Surrogate-model predictions

crystal & symmetry & system & theory & remark & result \\
\hline
monoclinic HfO$_{2}$ & - & N replacing O complexed with N replacing O (NO–NO) & ML-predicted HSE & - & pair binding energy (> 0 is attractive) for $\mathrm{N_{O}}^{2+}$ + $\mathrm{N_{O}}^{2+}$ → ($\mathrm{N_{O}}$-$\mathrm{N_{O}}$)$^{4+}$ 2.91 eV \\
diamond cubic Si & No. 227 & Ag on a lattice site complexed with Al on a lattice site (AgSi–AlSi) & ML-predicted HSE & - & pair binding energy (> 0 is attractive) for $\mathrm{Ag_{Si}}^{0}$ + $\mathrm{Al_{Si}}^{1-}$ → ($\mathrm{Ag_{Si}}$-$\mathrm{Al_{Si}}$)$^{1-}$ 0.75 eV \\
4H-SiC & - & Nb replacing C complexed with a Si monovacancy (NbC–VSi) & ML-estimated HSE & shallow levels aren't counted & (1+/0) donor level above the valence band 0.95 eV \\
beta-Ga$_{2}$O$_{3}$ & No. 12 & Ca replacing Ga complexed with interstitial Cr ($\mathrm{Ca_{Ga}}$–$\mathrm{Cr_{i}}$) & ML-estimated HSE & - & pair binding energy (> 0 is attractive) for $\mathrm{Ca_{Ga}}^{1-}$ + $\mathrm{Cr_{i}}^{0}$ → ($\mathrm{Ca_{Ga}}$-$\mathrm{Cr_{i}}$)$^{1-}$ 0.32 eV \\
Al$_{2}$O$_{3}$ & No. 12 & $\mathrm{V_{Al}}$-mediated $\mathrm{W_{Al}}$ diffusion, θ-phase, charge state 0 & ML-estimated r²SCAN & - & migration barrier 3.04 eV \\
monoclinic ZrO$_{2}$ & - & Nb replacing Zr complexed with S replacing O (NbZr–SO) & ML-estimated HSE & shallow levels aren't counted & (3+/1+) transition level below the conduction band 3.48 eV \\
rhombohedral LaAlO$_{3}$ & No. 167 & Ge replacing La complexed with Ta replacing Al (GeLa–TaAl) & ML-predicted HSE & - & pair binding energy (> 0 is attractive) for $\mathrm{Ge_{La}}^{1-}$ + $\mathrm{Ta_{Al}}^{0}$ → ($\mathrm{Ge_{La}}$-$\mathrm{Ta_{Al}}$)$^{1-}$ 1.15 eV \\
β-Si$_{3}$N$_{4}$ & - & Y replacing Si complexed with interstitial Fe ($\mathrm{Y_{Si}}$–$\mathrm{Fe_{i}}$) & ML-predicted HSE & - & pair binding energy (> 0 is attractive) for $\mathrm{Y_{Si}}^{0}$ + $\mathrm{Fe_{i}}^{1+}$ → ($\mathrm{Y_{Si}}$-$\mathrm{Fe_{i}}$)$^{1+}$ 1.58 eV \\
α-quartz SiO$_{2}$ & No. 154 & As replacing Si complexed with Y replacing Si (AsSi–YSi) & estimated HSE & - & pair binding energy (> 0 is attractive) for $\mathrm{As_{Si}}^{1-}$ + $\mathrm{Y_{Si}}^{1-}$ → ($\mathrm{As_{Si}}$-$\mathrm{Y_{Si}}$)$^{2-}$ -0.36 eV \\
AlN & No. 186 & $\mathrm{V_{N}}$-mediated $\mathrm{Si_{N}}$ diffusion, wurtzite, charge state +2 & ML-predicted r²SCAN & - & migration barrier 3.72 eV \\
molybdenite (MoS$_{2}$) & No. 194 & Ga replacing Mo complexed with Li replacing Mo (GaMo–LiMo) & ML-HSE & - & pair binding energy (> 0 is attractive) for $\mathrm{Ga_{Mo}}^{0}$ + $\mathrm{Li_{Mo}}^{0}$ → ($\mathrm{Ga_{Mo}}$-$\mathrm{Li_{Mo}}$)$^{0}$ 1.12 eV \\
wurtzite GaN & - & F replacing N complexed with Na replacing Ga (FN–NaGa) & estimated HSE & - & pair binding energy (> 0 is attractive) for p-type limit, E$_{F}$ = E$_{v}$ 1.49 eV \\
zinc-blende GaAs & - & Li replacing Ga complexed with interstitial Co ($\mathrm{Li_{Ga}}$–$\mathrm{Co_{i}}$) & estimated HSE & - & pair binding energy (> 0 is attractive) for neutral defects 2.07 eV \\
C & Fd-3m & P on C's site next to interstitial Cr & ML-predicted HSE & - & pair binding energy (> 0 is attractive) for $\mathrm{P_{C}}^{1+}$ + $\mathrm{Cr_{i}}^{2+}$ → ($\mathrm{P_{C}}$-$\mathrm{Cr_{i}}$)$^{3+}$ -1.82 eV \\
rutile SnO$_{2}$ & - & S replacing O complexed with interstitial N ($\mathrm{S_{O}}$–$\mathrm{N_{i}}$) & surrogate HSE & - & pair binding energy (> 0 is attractive) for E$_{F}$ = E$_{v}$ + E$_{g}$/2 0.41 eV \\
ZnO & No. 186 & $\mathrm{V_{Zn}}$-mediated $\mathrm{Fe_{Zn}}$ diffusion, wurtzite, charge state 0 & surrogate HSE & - & migration barrier 1.24 eV \\
bixbyite In2O3 & Ia-3 & Al on In's site next to Ca on In's site & surrogate HSE & - & pair binding energy (> 0 is attractive) for $\mathrm{Al_{In}}^{1+}$ + $\mathrm{Ca_{In}}^{0}$ → ($\mathrm{Al_{In}}$-$\mathrm{Ca_{In}}$)$^{1+}$ 0.53 eV \\
TiO$_{2}$ & No. 141 & $\mathrm{Cr_{i}}$ migration, anatase, charge state +6 & ML-predicted r²SCAN & - & migration barrier 1.83 eV \\
YOF & R-3m & Ru migration by the interstitial mechanism, rhombohedral, charge +3 & ML-estimated HSE & - & migration barrier 2.29 eV \\
hafnon (HfSiO$_{4}$) & - & K replacing Hf complexed with Na replacing Si (KHf–NaSi) & ML-predicted HSE & - & pair binding energy (> 0 is attractive) for $\mathrm{K_{Hf}}^{3-}$ + $\mathrm{Na_{Si}}^{3-}$ → ($\mathrm{K_{Hf}}$-$\mathrm{Na_{Si}}$)$^{6-}$ -1.95 eV \\
rutile GeO$_{2}$ & - & Fe replacing Ge complexed with an O monovacancy (FeGe–VO) & estimated HSE & - & pair binding energy (> 0 is attractive) for neutral defects 2.28 eV \\
ZrSiO4 & I41/amd & Mo on Zr's site next to Sn on Zr's site & ML-estimated HSE & - & pair binding energy (> 0 is attractive) for $\mathrm{Mo_{Zr}}^{1+}$ + $\mathrm{Sn_{Zr}}^{0}$ → ($\mathrm{Mo_{Zr}}$-$\mathrm{Sn_{Zr}}$)$^{1+}$ -0.01 eV \\